Estimated by a model fitted to DFT

crystal  theory  remark  W_sep [J m-2]
Bi₂TeO₆ (010)/bismuth oxyfluoride (001) interface  ML-r2SCAN+rVV10  -  1.06
potassium bromide (100)/aluminum phosphide (110) interface  ML-r2SCAN+rVV10  -  0.28
tungsten ditelluride (001)/rhombohedral indium monoselenide (0001) interface  ML-r2SCAN+rVV10  this method failed a lab check: work of separation  0.25
magnesium (0001)/scandium vanadate (101) interface  ML-r2SCAN+rVV10  this method failed a lab check: work of separation  1.1